These calculated values have been blurred a little, so none is exact.

In this work, the energy of segregation per defect for a Σ19(331) grain boundary in Cu with S for its tight atom at the approximate LDA (Quantum ESPRESSO, on a learned potential's structure, mesh ang: 32) level is -0.5 eV.
For the (−3/−2) level relative to the valence band maximum of Ti on Hf's site next to Y on Zr's site in HfZrO4 (Pc, an ordered alloy), approximate HSE06 yields 5.04 eV.
What does approximate r2SCAN give for the band offset shift (In0.5Ga0.5P − GaAs) of a substitutional Sc impurity (Ga or In site) at the In0.5Ga0.5P/GaAs(001) interface (0.78×10¹⁴/cm²)? 0.01 eV.
Within the approximate r²SCAN+rVV10 approximation, the unrelaxed interfacial cleavage energy for single-layer MoSi2N4 supported on thallium(0001) takes the value about 0.28 J/m2.
Approximate r²SCAN+rVV10 with HSE06 band edges | strontium titanate (100) [Pm-3m] with a gallium antimonide (100) [F-43m] overlayer | conduction band step from SrTiO3 to GaSb | 0.4 eV
Q: What is the approximate r²SCAN (VASP, unrelaxed, spin orbit: False) electron SBH shift for Sn_Si at the a-Co0.50Si0.50/Si contact (sample 1, plane 1, site 2, neighbours: 3 Co, 4 Si)? A: 0.04 eV.
For substitutional Se on Ge or Si sites at the Ge/Si(110) interface (0.8×10¹⁴/cm²), we find the approximate r2SCAN segregation energy from bulk Ge to be about 0.05 eV.
The predicted ΔE_seg (bulk reference) for the C_Si defect coordinated to 2 Ge and 2 Si at site 1 in plane 2 of Si0.5Ge0.5/a-Ti0.62(Si,Ge)0.38 junction sample 1, using approximate HSE06 + spin-orbit coupling, is 0.03 eV.
Using approximate r2SCAN, we find that the segregation energy from bulk GaAs for a substitutional Si impurity (Al or Ga site) at the Al0.5Ga0.5As/GaAs(001) interface (1.56×10¹⁴/cm²) is 0.01 eV.
For a pair made of Si substituting for Ga and Ti substituting for Ga (Si_Ga–Ti_Ga) in monoclinic gallium sesquioxide, approximate HSE06 gives the E_b (neutral pair from neutral constituents, positive = bound) as 0.0 eV.
At the approximate r²SCAN (Ansatz, on a learned potential's structure, mesh ang: 24) level, the energy of segregation per defect for the Si-doped Ir Σ11(113) grain boundary (substitution at the loose site) is about -0.41 eV.
The approximate HSE06 result for the E_b (Sc_Hf^0 + W_Hf^+2 → (Sc_Hf–W_Hf)^+2, positive = bound) of Sc on Hf's site next to W on Hf's site in HfZrO4 (Pc, an ordered alloy) is about 0.27 eV.
The approximate r2SCAN functional places the energy with respect to the main interfacial site when replacing Si in the silicon interior for In in place of Ge or Si at the interface of Si0.75Ge0.25 on Si(001) (1.69×10¹⁴ per cm²) (remark: the alloy is an ordered stand-in) at 0.1 eV.
If approximate HSE06 is used for a pair made of C substituting for O and C substituting for O (C_O–C_O) in β-gallium sesquioxide (C2/m), the resulting metastable (0/+1) level's depth below the conduction band minimum is 1.11 eV.
In this work, the impurity-vacancy binding energy (positive for attraction) for vacancy-assisted diffusion of substitutional vanadium on Rh sites in Rh (elemental rhodium) (Fm-3m, fcc) at the approximate r2SCAN level is -0.10 eV.
When B for Si in plane 1 (site 2, with 1 Hf and 3 Si as neighbours) at a contact of amorphous Hf0.50Si0.50 on Si, sample 4 is treated with approximate r²SCAN (Ansatz, unrelaxed, spin orbit: False), the ΔE_seg (bulk reference) is -0.71 eV.
